Machine-learning estimates, not calculations

Task: estimate the estimated HSE06 result for a manganese interstitial complexed with a substitutional zirconium impurity at the gallium site in GaAs (gallium(III) arsenide).
Answer: E_bind (isolated defects minus complex) for Zr_{Ga}⁺ + Mnᵢ⁰ -> (Zr_{Ga}–Mnᵢ)⁺ 0.21 eV

Q: What does ML-predicted HSE06 give for a carbon interstitial complexed with substitutional oxygen in Si (silicon)?
A: The E_bind (isolated defects minus complex) for EF at midgap is 3.07 eV.

Q: What does ML-estimated HSE06 give for a vanadium interstitial complexed with a native aluminum interstitial in corundum (aluminum oxide)?
A: The E_bind (isolated defects minus complex) for Alᵢ³⁺ + vanadiumᵢ⁺ -> (Alᵢ–vanadiumᵢ)⁴⁺ is -0.49 eV.

Q: What does ML-estimated HSE06 give for Na on Y's site next to Se on O's site in cubic Y2O3 [Ia-3]?
A: The E_bind (isolated defects minus complex) for Na_{Y}²⁻ + Se_{O}⁰ -> (Na_{Y}–Se_{O})²⁻ is 0.53 eV.

Task: estimate the ML-HSE06 result for a hydrogen interstitial complexed with a copper interstitial in 2H-tungsten diselenide [P6₃/mmc].
Answer: E_bind (isolated defects minus complex) for neutral defects 0.6 eV

Q: What does ML-HSE06 give for a substitutional tungsten impurity at the silicon site complexed with a substitutional carbon impurity at the germanium site in zincblende Si₀.₅Ge₀.₅ [F-43m] (alloy with ordered site occupancy)?
A: The E_bind (isolated defects minus complex) for neutral defects is 0.55 eV.

Task: estimate the ML-predicted HSE06 result for a manganese interstitial complexed with a substitutional nitrogen impurity at the arsenic site in AlAs (aluminum arsenide).
Answer: E_bind (isolated defects minus complex) for N_{As}⁰ + Mnᵢ⁺ -> (N_{As}–Mnᵢ)⁺ 0.36 eV

Task: estimate the surrogate HSE06 result for a lithium interstitial complexed with a cobalt interstitial in hexagonal lanthana.
Answer: E_bind (isolated defects minus complex) for Coᵢ⁻ + Liᵢ⁺ -> (Coᵢ–Liᵢ)⁰ 0.4 eV

Q: What does ML-estimated HSE06 give for a lithium interstitial complexed with a substitutional silicon impurity at the oxygen site in InGaZnO₄ (IGZO) [P2/m] (alloy with ordered site occupancy)?
A: The E_bind (isolated defects minus complex) for Si_{O}⁴⁺ + Liᵢ⁺ -> (Si_{O}–Liᵢ)⁵⁺ is -1.18 eV.

Task: estimate the estimated HSE06 result for Mn on Ga's site next to W on Ga's site in wurtzite GaN [P63mc].
Answer: E_bind (isolated defects minus complex) for neutral defects 2.05 eV

Q: What does ML-estimated HSE06 give for a substitutional gallium impurity at the zirconium site complexed with a substitutional arsenic impurity at the oxygen site in baddeleyite (zirconium dioxide)?
A: The E_bind (isolated defects minus complex) for As_{O}⁻ + Ga_{Zr}⁻ -> (As_{O}–Ga_{Zr})²⁻ is 0.79 eV.

Task: estimate the ML-predicted HSE06 result for a beryllium interstitial complexed with a substitutional lithium impurity at the hafnium site in ordered Hf₀.₅Zr₀.₅O₂ [Pc] (alloy with ordered site occupancy).
Answer: E_bind (isolated defects minus complex) for Li_{Hf}³⁻ + Beᵢ²⁺ -> (Li_{Hf}–Beᵢ)⁻ 2.4 eV

Task: estimate the surrogate HSE06 result for a silicon vacancy defect complexed with silicon on the carbon site in 4H-silicon carbide.
Answer: E_bind (isolated defects minus complex) for EF at the CBM 2.04 eV

Task: estimate the surrogate HSE06 result for a lithium interstitial complexed with a lithium interstitial in cubic boron arsenide.
Answer: E_bind (isolated defects minus complex) for EF at midgap -0.33 eV

Q: What does estimated HSE06 give for substitutional titanium complexed with substitutional germanium in diamond (carbon)?
A: The E_bind (isolated defects minus complex) for EF at the CBM is -1.2 eV.

Q: What does estimated HSE06 give for La on Hf's site next to interstitial N in monoclinic HfO2 [P21/c]?
A: The E_bind (isolated defects minus complex) for neutral defects is 2.55 eV.

Task: estimate the ML-estimated HSE06 result for a substitutional scandium impurity at the gallium site complexed with a substitutional sodium impurity at the gallium site in GaP (gallium(III) phosphide).
Answer: E_bind (isolated defects minus complex) for Na_{Ga}²⁻ + Sc_{Ga}⁰ -> (Na_{Ga}–Sc_{Ga})²⁻ 0 eV

Task: estimate the ML-estimated HSE06 result for a substitutional nickel impurity at the aluminum site complexed with a substitutional lithium impurity at the aluminum site in AlN (aluminum nitride).
Answer: E_bind (isolated defects minus complex) for Li_{Al}⁰ + Ni_{Al}⁰ -> (Li_{Al}–Ni_{Al})⁰ 0.53 eV

Q: What does estimated HSE06 give for N on O's site next to S on O's site in bixbyite In2O3 [Ia-3]?
A: The E_bind (isolated defects minus complex) for N_{O}⁺ + S_{O}²⁺ -> (N_{O}–S_{O})³⁺ is 1.53 eV.

Task: estimate the ML-predicted HSE06 result for Sb on Mo's site next to Te on S's site in 2H-MoS2 [P63/mmc].
Answer: E_bind (isolated defects minus complex) for neutral defects -0.05 eV

Q: What does estimated HSE06 give for a chromium interstitial complexed with a substitutional aluminum impurity at the indium site in InP (indium(III) phosphide)?
A: The E_bind (isolated defects minus complex) for Al_{In}⁰ + Crᵢ⁰ -> (Al_{In}–Crᵢ)⁰ is 0.11 eV.

Task: estimate the estimated HSE06 result for Re on Hf's site next to Ti on Si's site in HfSiO4 [I41/amd].
Answer: E_bind (isolated defects minus complex) for Re_{Hf}³⁺ + Ti_{Si}⁰ -> (Re_{Hf}–Ti_{Si})³⁺ 0.18 eV

Task: estimate the surrogate HSE06 result for a chromium interstitial complexed with a boron vacancy defect in BN (boron nitride) [F-43m].
Answer: E_bind (isolated defects minus complex) for EF at the CBM 3.65 eV

Task: estimate the ML-estimated HSE06 result for a silicon vacancy defect complexed with a substitutional yttrium impurity at the silicon site in α-quartz silicon dioxide [P3₂21].
Answer: E_bind (isolated defects minus complex) for EF at the CBM -0.88 eV

Task: estimate the ML-estimated HSE06 result for a substitutional scandium impurity at the germanium site complexed with a substitutional sulfur impurity at the oxygen site in α-quartz germania [P3₁21].
Answer: E_bind (isolated defects minus complex) for S_{O}²⁺ + Sc_{Ge}⁺ + h⁺ -> (S_{O}–Sc_{Ge})⁴⁺ 3.69 eV

Task: estimate the estimated HSE06 result for a substitutional carbon impurity at the magnesium site complexed with a substitutional arsenic impurity at the magnesium site in MgO (magnesia).
Answer: E_bind (isolated defects minus complex) for EF at the VBM -0.64 eV

Q: What does surrogate HSE06 give for a substitutional tantalum impurity at the gallium site complexed with a substitutional carbon impurity at the oxygen site in beta-gallium(III) oxide [C2/m]?
A: The E_bind (isolated defects minus complex) for C_{O}⁰ + Ta_{Ga}²⁺ -> (C_{O}–Ta_{Ga})²⁺ is 0.09 eV.

Q: What does ML-HSE06 give for Re on Ge's site next to Si on Ge's site in diamond-cubic Ge [Fd-3m]?
A: The E_bind (isolated defects minus complex) for Re_{Ge}⁰ + Si_{Ge}⁰ -> (Re_{Ge}–Si_{Ge})⁰ is -0.02 eV.